compound & theory & remark & predicted optical gap E_opt from Tauc extrapolation [eV] \\
\hline
GeAsTeS glass (atomic ratio Ge:As:Te:S = 10:5:65:20) & ML-r2SCAN with HSE06's shift & a learned potential made the glass; this method failed a lab check & 0.69 \\
B–Si–Al–O glass (23.9 at.% B, 10.6 at.% Si, 3.4 at.% Al and 62.1 at.% O) & ML-r2SCAN with HSE06's shift & a learned potential made the glass; this method failed a lab check & 7.80 \\
amorphous Ca79Hf21 oxide & ML-r2SCAN with HSE06's shift & a learned potential made the glass; this method failed a lab check & 4.86 \\
amorphous Sc63Fe37 oxide & ML-r2SCAN with HSE06's shift & a learned potential made the glass; this method failed a lab check & 4.30 \\